Machine-learning estimates, not calculations

At the estimated HSE06 level, B on C's site next to F on Si's site in 4H-SiC shows a fixed-charge binding energy for B_C(-1) + F_Si(+2) → B_C–F_Si(+1) of 2.93 eV.
According to ML-HSE06, the B_Y-Cd_Y complex in bixbyite Y2O3 (remark: shallow levels aren't counted) has a transition level above valence band (+1/0) of 1.1 eV.
At the estimated HSE06 level, Te on the Se site beside a N atom occupying a Se site in 2H-WSe2 [P63/mmc] (remark: shallow levels aren't counted) shows a transition level for 0/-1 relative to the VBM of 0.32 eV.
At the ML-HSE06 level, Y occupying one W site next to H at an interstitial site in 2H-WS2 [P63/mmc] shows a charge-conserving binding energy for Y_W(-1) + H_i(+1) → Y_W–H_i(0) of 1.15 eV.